# Properties predicted by machine learning for real and hypothetical materials (not calculations)

CuAgHg2Ge2S5 (30-1) (No. 5) by ML-r²SCAN+rVV10 → surface energy γ 0.47 J/m²
ZnO(0001) covered by ZrIr2 by ML-DFT-r2SCAN → interfacial energy γ -1.81 J/m²
Au2PtZn4 (No. 65) by ML-DFT-r2SCAN → formation enthalpy -0.30 eV per atom
TaRuAs (F-43m), (100) surface, from the bulk band edges by ML-DFT-r2SCAN → ionization potential (IP) 4.28 eV
BaGeSe3 (Pnma), (101) surface by ML-DFT-r2SCAN → surface energy γ 0.29 J/m²
Lu3Au3Sb4 (No. 220) by ML-r²SCAN, quasi-harmonic to first order → r2SCAN-calculated average linear thermal expansivity at T = 300 K 14.1 ×10⁻⁶ K⁻¹
amorphous SiO2/HfO2 with an oxide layer of 50% Ta and 50% Dy by ML-DFT-r2SCAN (remark: a learned potential made the glass; this method failed a lab check; the HfO2 is largely crystalline) → threshold voltage shift -0.175 V
CdSnP2(110) (I-42d)/Zn(0001) (P63/mmc) interface, coincidence cell 2 by ML-r²SCAN+rVV10 (remark: this method failed a lab check) → work of separation W_sep 0.92 J/m²